# Machine-learning estimates for known or invented materials (not first-principles results)

amorphous lanthanum barium titanium oxide (Ba/(La+Ba+Ti) = 0.23, Ti/(La+Ba+Ti) = 0.07)
functional: ML-r²SCAN with HSE06's shift
remark: a learned potential made the glass; this method failed a lab check
estimated optical band gap (Tauc): 4.6 eV

amorphous Nb84Ti16 oxide
functional: ML-r²SCAN with HSE06's shift
remark: a learned potential made the glass; this method failed a lab check
estimated optical band gap (Tauc): 4.1 eV

amorphous Ta61Hf30Mn9 oxide
functional: ML-r²SCAN with HSE06's shift
remark: a learned potential made the glass; this method failed a lab check
estimated optical band gap (Tauc): 4.5 eV

amorphous bismuth titanium oxide (Ti/(Bi+Ti) = 0.12)
functional: ML-r²SCAN with HSE06's shift
remark: a learned potential made the glass; this method failed a lab check
estimated optical band gap (Tauc): 3.1 eV

a-Ge–Te–Se (20 at.% Ge, 16 at.% Te and 64 at.% Se)
functional: ML-r²SCAN with HSE06's shift
remark: a learned potential made the glass; this method failed a lab check
estimated optical band gap (Tauc): 1.4 eV

amorphous silicon aluminum zirconium titanium oxide (Al/(Si+Al+Zr+Ti) = 0.22, Zr/(Si+Al+Zr+Ti) = 0.1, Ti/(Si+Al+Zr+Ti) = 0.06)
functional: ML-r²SCAN with HSE06's shift
remark: a learned potential made the glass; this method failed a lab check
estimated optical band gap (Tauc): 4.9 eV

amorphous hafnium zirconium magnesium oxide (Zr/(Hf+Zr+Mg) = 0.38, Mg/(Hf+Zr+Mg) = 0.16)
functional: ML-r²SCAN with HSE06's shift
remark: a learned potential made the glass; this method failed a lab check
estimated optical band gap (Tauc): 5.3 eV

amorphous tin gallium zinc indium oxide (Ga/(Sn+Ga+Zn+In) = 0.36, Zn/(Sn+Ga+Zn+In) = 0.09, In/(Sn+Ga+Zn+In) = 0.09)
functional: ML-r²SCAN with HSE06's shift
remark: a learned potential made the glass; this method failed a lab check
estimated optical band gap (Tauc): 2.4 eV